{"formula": "orthorhombic Nb14WPd", "sg": "Cmmm, no. 65", "xc": "ML-r²SCAN", "atomization energy per atom [eV/atom]": 6.4}
{"formula": "trigonal Ti9B6Pt4H4", "sg": "P3m1, no. 156", "xc": "ML-r²SCAN", "atomization energy per atom [eV/atom]": 5.8}
{"formula": "monoclinic LiRhF5", "sg": "C2/c, no. 15", "xc": "ML-r²SCAN", "atomization energy per atom [eV/atom]": 3.8}
{"formula": "triclinic NaK3MoO5", "sg": "P-1, no. 2", "xc": "ML-r²SCAN", "atomization energy per atom [eV/atom]": 4.4}